Machine-learning estimates, not calculations

formula  symmetry  case  theory  remark  result
zinc oxide ZnO  -  Ni_i diffusion, q=+1  surrogate r2SCAN  -  migration barrier 0.45 eV
zincblende ZnS  -  diffusion of the Sr_Zn-V_Zn complex, q=-2  ML-estimated r2SCAN  -  migration barrier 1.77 eV
cubic BAs  F-43m  Al on B's site next to Zn on B's site  surrogate HSE06  shallow levels aren't counted  (1-/1+) defect level above the top of the valence band 0.18 eV
indium phosphide InP  -  vanadium at an interstitial site next to C substituting for P  ML-HSE06  -  pair binding energy (positive if bound) for C_P′ + vanadium_i• -> (C_P–vanadium_i)× 0.77 eV
Ge  -  Cr_i diffusion, q=+3  ML-predicted r2SCAN  -  migration barrier 0.9 eV
HfSiO4  I4_1/amd  Ti_Si-Ba_Si  estimated HSE06  shallow levels aren't counted  (2-/1-) defect level above the top of the valence band 2.66 eV
zincblende BN  -  diffusion of the Y_B-V_B complex, q=-3  ML-r2SCAN  -  migration barrier 3.8 eV
bixbyite Sc2O3  -  Be_i diffusion, q=+2  ML-estimated r2SCAN  -  migration barrier 1.66 eV
CaF2  Fm-3m  Ga on Ca's site next to Zr on Ca's site  surrogate HSE06  -  pair binding energy (positive if bound) for Ga_Ca× + Zr_Ca• -> (Ga_Ca–Zr_Ca)• 1.38 eV
C  Fd-3m  Ge on C's site next to Ni on C's site  ML-predicted HSE06  -  pair binding energy (positive if bound) for Ge_C× + Ni_C• -> (Ge_C–Ni_C)• 0.24 eV
cubic Y2O3  -  Sb_Y-C_Y  ML-HSE06  -  pair binding energy (positive if bound) for C_Y• + Sb_Y•• -> (C_Y–Sb_Y)••• 0.78 eV
wurtzite GaN  P63mc  Ge on Ga's site next to interstitial Ga  estimated HSE06  -  pair binding energy (positive if bound) for Ge_Ga• + Ga_i• + 2 e⁻ -> (Ge_Ga–Ga_i)× 0.37 eV
Si  -  C_i-Sc_Si  ML-predicted HSE06  -  pair binding energy (positive if bound) for Sc_Si′ + C_i× -> (Sc_Si–C_i)′ 0.96 eV
rutile SnO2  -  Zr_i diffusion, q=+3  ML-predicted r2SCAN  -  migration barrier 1.1 eV
β-Si3N4  -  diffusion of the S_N-V_N complex, q=0  ML-r2SCAN  -  migration barrier 5.31 eV
quartz (SiO2)  P3_221  Na_Si-N_O  ML-HSE06  -  pair binding energy (positive if bound) for N_O• + Na_Si• -> (N_O–Na_Si)•• 4.36 eV